ML-r2SCAN+rVV10 with HSE06 band edges predicts that a film of MAX-phase Ti2GaN(0001) on orthorhombic OsAs2(010) (remark: this method failed a lab check) has an n-type Schottky barrier height of 0.1 eV. ML-r2SCAN+rVV10 with HSE06 band edges predicts that a film of bcc V(110) on trigonal AgScSe2(10-10) (remark: this method failed a lab check) has an n-type Schottky barrier height of 0.5 eV. ML-r2SCAN+rVV10 with HSE06 band edges predicts that a film of hexagonal Hf(0001) on monoclinic AlNbO4(001) (remark: this method failed a lab check) has an n-type Schottky barrier height of 0.5 eV. ML-r2SCAN+rVV10 with HSE06 band edges gives a film of monoclinic MoO2(010) on rhombohedral LaCuO2(01-12) (remark: this method failed a lab check) an n-type Schottky barrier height of 2.5 eV. ML-r2SCAN+rVV10 with HSE06 band edges gives a film of orthorhombic NiGe(001) on tetragonal CuGaTe2(110) (remark: this method failed a lab check) an n-type Schottky barrier height of 0.8 eV. ML-r2SCAN+rVV10 with HSE06 band edges predicts that Fd-3m PrPt2(100) on I-42m Zr3GeO8(001) (remark: this method failed a lab check; 4f levels left out) has an n-type Schottky barrier height of 1.6 eV. ML-r2SCAN+rVV10 with HSE06 band edges predicts that a film of cubic Co2MnSi(110) on cubic InAs(110) (remark: this method failed a lab check) has an n-type Schottky barrier height of -0.6 eV. ML-r2SCAN+rVV10 with HSE06 band edges gives a film of cubic PrB6(111) on hexagonal GaN(10-10), fit 2 (remark: this method failed a lab check; 4f levels left out) an n-type Schottky barrier height of 1.0 eV.